Within ML-r2SCAN meta-GGA, WCr4Al (space group F-43m) is found to have a plasma frequency ωp of 4.3 eV.
the interface between crystalline BiZr and a-ZrO₂, interfacial oxygen 4.5 nm⁻² was studied in ML-r2SCAN meta-GGA (remark: a learned potential made the glass), where its unrelaxed interfacial separation energy per unit area equals 3.6 J/m2.